Estimates, from a fitted model

For each compound: ML-estimated bandgap [eV]; ML-estimated bulk modulus [GPa]
NaTe2Tl: 0.71 20.3
CoI3: 1.85 14.0
SrFe2O3: 1.27 101
H6I3O3Sc: 3.55 14.8
CrGeSe3: 0.99 41.0
SnZr0.94Hf0.06O4: 4.78 201
Zn0.8Fe0.2Se: 2.24 60
Ba3F4O5Sn2 [I4/mmm]: 4.18 90